The numbers that follow are not calculations or measurements: all are machine-learned estimates of what the specified method would give. Some random noise has been added.

The value we adopt for the ML-estimated r2SCAN+rVV10 relaxed separation energy per unit area of the Al(111)/MoSi2(001) (molybdenum disilicide type) interface with Cl at an areal density of 7.3 nm^-2 (remark: this method has passed no lab check, and failed one on pairs that react) is 0.71 J m⁻².
When the Cu(111)/Ta2C(01-12) (anti-CdI2 type) boundary decorated with 4.4e14 B atoms per square centimetre (remark: this method has passed no lab check, and failed one on pairs that react) is treated with ML-estimated r2SCAN+rVV10, the work of separation is about 3.60 J m⁻².
The ML-estimated r2SCAN+rVV10 number for the impurity-modified work of separation of Rh(001) on TiO2(110) (rutile structure) with 3.9e14 atoms/cm² of S between them (remark: this method failed a lab check: a work of adhesion's change between two substrates) is 0.4 J m⁻².
For a film of Sb(0001) on TaN-ended Ta2N(-12-11) (ε-Fe2N type) with a sheet density of 6.9e14 F atoms per cm² at the interface (remark: not checked against measurements), the relaxed separation work (lower of the values for leaving the impurity on the film or on the substrate) at the ML-estimated r2SCAN level of theory is about 0.2 J m⁻².
The ML-estimated r2SCAN work of separation (relaxed, with the impurity staying on whichever surface gives the lower energy) for the Ir(111)/HfO2(110) (polar orthorhombic hafnia structure) interface with 13.7 atoms of Zr per square nanometre (remark: not checked against measurements) is about 2.3 J m⁻².
Entry for an interface holding 1.4e15 atoms/cm² of H between Sn(100) and V-ended V2AlC(0001) (211 MAX type) (remark: this method has passed no lab check, and failed one on pairs that react): ML-estimated r2SCAN+rVV10 relaxed interfacial work of separation = 0.6 J m⁻².
The relaxed work of separation (cost per unit area of detaching the film, with the impurity on the more favourable face) obtained with ML-estimated r2SCAN+rVV10 for Pb(111) on NaCl(110) (rock salt type) with N at 2/3 monolayer coverage between them (remark: this method failed a lab check: a work of adhesion's change between two substrates) is about 0.5 J m⁻².
Estimated impurity-modified work of separation for Ir(111)/ZnGa2O4(001) (spinel type) with F at 6.5 atoms per nm² between film and substrate (remark: not checked against measurements) (ML-estimated r2SCAN): 0.5 J m⁻².
